These calculated values have been blurred a little, so none is exact.

The migration barrier (in all three dimensions) that approximate r²SCAN assigns to Sb hopping between interstitial positions in Sc₂O₃ (Ia3̄, bixbyite, net charge +5) (remark: r2SCAN's barrier changed by +0.54 eV from the smaller supercell to the larger, so it may not be converged in the cell's size) is about 3.16 eV.
For Ni hopping between interstitial positions in Ga₂O₃ (C2/m, β-phase, doubly positive, unpaired electrons: 2), we find the approximate HSE migration barrier (along [0 1 0]) to be about 0.11 eV.
Our approximate HSE estimate of the migration barrier (along [0 1 0]) for S hopping between interstitial positions in InGaZnO₄ (P2/m, ordered crystalline, doubly positive) is about 1.2 eV.
Approximate HSE predicts the migration barrier (in all three dimensions) for Na hopping between interstitial positions in CaF₂ (Fm3̄m, fluorite-type, singly positive) to be 1.7 eV.
Note that the approximate r²SCAN migration barrier (in all three dimensions) for Ta migration by the interstitial mechanism in SiGe (F-43m, ordered zinc-blende, charge +1, unpaired electrons: 2) is 2.4 eV.
The approximate HSE data give the migration barrier (in all three dimensions) for Ge hopping between interstitial positions in ZnS (F4̄3m, zinc-blende, doubly positive) (remark: The lowest form's or the saddle's largest moves, in the smaller cell and then in HSE06, add up to over 0.8 Å, so HSE06's value is less sure) as about 0.2 eV.
The migration barrier (along [0 0 1]) for Mn migration by the interstitial mechanism in Si3N4 (P63/m, β-phase, charge 0, unpaired electrons: 3), according to approximate r²SCAN, is 0.25 eV.
